Values estimated by a neural network for real and hypothetical materials:

With ML-r2SCAN meta-GGA, we obtain for the Mg$_2$N$_3$Nb (31$\bar{3}$) surface (C2/m) a r2SCAN-calculated hydrogen adsorption energy ΔE_H of -0.04 eV.
Calculations on the (001) surface of Ho2SnSe4 (P2/m) with ML-RPBE yield an E$_{ad}$ of H using RPBE of 1.30 eV.